Q: What does an ML model of a dielectric-dependent hybrid with spin–orbit coupling give for the NaSbO3–NaTaO3 heterointerface, strained to NdGaO3 (001) (remark: this method failed a lab check)?
A: The hole barrier from the first layer into the second layer is -0.46 eV.

Q: What does ML-r²SCAN give for SrCa3Sn4O12 [I2_13]?
A: The hole effective mass m_h* is 5.5 m₀.

Task: estimate the ML-r²SCANh result for YMg2TaO6 [Pc] (remark: without LO-TO splitting).
Answer: highest Γ-point phonon frequency 794 cm-1

Q: What does ML-HSE06 give for La3InS6 [R-3]?
A: The electronic part of the relative permittivity (ε_el) is 5.48.

Q: What does ML-r²SCAN give for the YSc2TiO3 (01-14) surface [P3m1]?
A: The specific surface energy is 1.17 J/m².

Task: estimate the ML-r²SCAN result for Fe-B-Co-Y metallic glass (32 at.% B, 20 at.% Co and 14 at.% Y, balance Fe) (remark: a learned potential made the glass).
Answer: ΔE_form -0.09 eV per atom

Task: estimate the ML-r²SCAN result for BaLaAl3O7 [Cmm2].
Answer: r2SCAN electronic dielectric constant 3.14

Q: What does ML-HSE06 give for ThGeO4 [I4_1/a]?
A: The formation energy is -2.87 eV per atom.

Task: estimate the ML-r²SCAN and r²SCAN+rVV10 result for Ba2GeSe4 [Immm].
Answer: static relative permittivity 13.9

Task: estimate the ML-DD-RSH-CAM result for a vacant O site in MgCrO4 [P2/c] (remark: further charges may be stable).
Answer: (+1/0) thermodynamic transition level above the valence band edge 2.66 eV

Q: What does ML-r²SCAN+rVV10 give for a bilayer of SrHCl (remark: this method failed a lab check)?
A: The interfacial work of separation is 0.374 J/m².

Task: estimate the ML-r²SCAN+rVV10 result for the HgI2 (001) surface [P4_2/nmc].
Answer: IP 6.33 eV